Surrogate-model predictions

{"formula": "hexagonal magnesium(101̄1)/tantalum nitride (101̄0) [P6̄m2] junction", "xc": "ML-predicted r2SCAN+rVV10", "work of separation [J/m²]": 1.82}
{"formula": "α-B₆O(101̄1)/tetragonal MgAs₄(100) junction", "xc": "ML-predicted r2SCAN+rVV10", "work of separation [J/m²]": 1.87}
{"formula": "orthorhombic Ca₃SiO(100)/trigonal silica(101̄1) junction", "xc": "ML-predicted r2SCAN+rVV10", "work of separation [J/m²]": 2.33}
{"formula": "cubic MgAu(111)/cubic lanthanum hexaboride (111) junction", "xc": "ML-predicted r2SCAN+rVV10", "work of separation [J/m²]": 1.43}
{"formula": "α-W(110)/cubic silver hexafluoroantimonate (110) junction", "xc": "ML-predicted r2SCAN+rVV10", "remark": "this method failed a lab check: work of separation", "work of separation [J/m²]": 2.82}
{"formula": "C15 NdMg₂(100)/rock-salt potassium fluoride (100) junction", "xc": "ML-predicted r2SCAN+rVV10", "remark": "this method failed a lab check: work of separation", "work of separation [J/m²]": 0.52}
{"formula": "Zr(0001) on CaWO4(001) (scheelite structure)", "xc": "ML-predicted r2SCAN+rVV10", "remark": "this method failed a lab check: a work of adhesion's change between two substrates", "work of separation [J/m²]": 2.16}
{"formula": "face-centered cubic silver(111)/rhombohedral nickel titanate (0001) junction", "xc": "ML-predicted r2SCAN+rVV10", "remark": "this method failed a lab check: work of separation", "work of separation [J/m²]": 1.29}
{"formula": "CsCl-type thallium chloride (100)/hexagonal SrCuAs(101̄0) junction", "xc": "ML-predicted r2SCAN+rVV10", "work of separation [J/m²]": 0.46}
{"formula": "bcc niobium(110)/B2 TbMg(100) junction", "xc": "ML-predicted r2SCAN+rVV10", "work of separation [J/m²]": 2.89}
{"formula": "P4/mmm BaNb4O6(100) on Pm-3m LaZn(100)", "xc": "ML-predicted r2SCAN+rVV10", "work of separation [J/m²]": 2.34}
{"formula": "tetragonal thallium indium ditelluride (110)/tetragonal copper gallium diselenide (101) junction", "xc": "ML-predicted r2SCAN+rVV10", "work of separation [J/m²]": 0.42}
{"formula": "P63/mcm Hf5Ge3(0001) on P63/mmc SrAgP(10-10)", "xc": "ML-predicted r2SCAN+rVV10", "remark": "this method failed a lab check: work of separation", "work of separation [J/m²]": 1.79}
{"formula": "monoclinic tantalum diantimonide (001)/η′-Cu₆Sn₅(100) junction", "xc": "ML-predicted r2SCAN+rVV10", "work of separation [J/m²]": 2.43}
{"formula": "cubic yttrium phosphide (100)/cubic titanium nitride (100) junction", "xc": "ML-predicted r2SCAN+rVV10", "work of separation [J/m²]": 0.98}
{"formula": "cubic erbium antimonide (100)/bcc lithium(100) junction", "xc": "ML-predicted r2SCAN+rVV10", "work of separation [J/m²]": 1.28}